Re: ML-estimated band gap of LaAgCd$_{0.4}$Zn$_{0.6}$As$_{2}$
It's 0.01 eV.
For Ba$_{2}$InSbO$_{6}$: ML-estimated bandgap ≈ 3.13 eV
PCoSe3's ML-estimated band gap is 1.42 electron-volts.
Take the ML-estimated highest zone-centre phonon frequency of Sr9Cu4O13 to be 550 cm⁻¹.
Worth remembering: zinc manganese phosphide (Zn$_{0.94}$Mn$_{0.06}$P$_{2}$) has an ML-estimated band gap of 1.3 electron-volts.
cerium manganese antimonide (Ce$_{3}$MnSb$_{5}$) / ML-estimated bulk modulus / 70 GPa
Recall that the ML-estimated formation enthalpy of Ag$_{2}$Te$_{2}$F$_{5}$ is -1.4 eV atom⁻¹.
The ML-estimated band gap of EuH1.75Br0.25 has a value of 2.3 electron volts.